Machine-learning estimates, not calculations

CrO<sub>2</sub>(110) on bcc W(110) by estimated r2SCAN+rVV10 => work of separation W<sub>sep</sub> 3 J m⁻²
Ru(10-11) on W<sub>2</sub>C(010) by estimated r2SCAN+rVV10 => work of separation W<sub>sep</sub> 5.5 J m⁻²
Nb<sub>2</sub>GaC(10-10) on Na(110) by estimated r2SCAN+rVV10 => work of separation W<sub>sep</sub> 0.9 J m⁻²
Pm-3m MgAg(100) on P4/nmm BaHI(001) by estimated r2SCAN+rVV10 (remark: this method failed a lab check: work of separation) => work of separation W<sub>sep</sub> 0.3 J m⁻²
C2/m CoGe(110) on P63/mmc Os(0001) by estimated r2SCAN+rVV10 => work of separation W<sub>sep</sub> 4.6 J m⁻²
Pm-3m ErMg(111) on Fm-3m Ir2P(100) by estimated r2SCAN+rVV10 => work of separation W<sub>sep</sub> 4.6 J m⁻²
Cmcm NbB(001) on P-3m1 Sb2Te(0001) by estimated r2SCAN+rVV10 => work of separation W<sub>sep</sub> 1.8 J m⁻²
P63/mmc Ti3SiC2(0001) on P63/mmc Hf(10-10) by estimated r2SCAN+rVV10 => work of separation W<sub>sep</sub> 4.7 J m⁻²